Mg<sub>4</sub>N<sub>2</sub>ICl (R-3m, #166) | ML-r2SCAN + spin-orbit coupling | conduction spin splitting 0.0 meV
Mg<sub>2</sub>Au<sub>6</sub>Al (P4<sub>2</sub>/mnm, #136) | ML-r2SCAN meta-GGA | interband ε2 (1.25 eV) 38.1
Rb4In4Te3Se2S3 (C2/c), at 300 K | ML-r2SCAN+rVV10 | four phonon percent of heat carrying phonons scattering 17.0
CuZnO2 (Pca21) | ML-r2SCAN meta-GGA | minimum lattice thermal conductivity 1.20 W/(m K)
CaRuRhGe<sub>2</sub> (I-4m2, #119) | ML-r2SCAN meta-GGA | reflectance (633 nm) 48.6 %
KSrBr3 (R-3) | ML-r2SCAN+rVV10 | hole mass (in the ab plane) 6.5 m_e
Ba<sub>2</sub>PdAg (P2<sub>1</sub>/m, #11) | ML-r2SCAN meta-GGA | hydrostatic bulk modulus 27 GPa
Nd<sub>3</sub>ZnBi<sub>5</sub> (P6<sub>3</sub>/mcm, #193) | ML-r2SCAN+rVV10 | mean interband ε2 from 800 to 2500 nm 29.9
LaMn<sub>3</sub>(PO<sub>4</sub>)<sub>3</sub> (Imma, #74) | ML-r2SCAN+U | vibrational free energy (100 K) 81.8 meV/atom
N4Ca3Ni (P4/mmm) | ML-r2SCAN meta-GGA | colour CIELAB (L*) 64.0
Pd<sub>5</sub>CdBa (P4/mmm, #123) | ML-r2SCAN meta-GGA | rms Fermi velocity 4.52 ×10⁵ m/s
amorphous Sn59Al24Ga12N5 oxide | ML-r2SCAN with HSE06's shift (remark: a learned potential made the glass; this method failed a lab check) | refractive index at 633 nm 1.969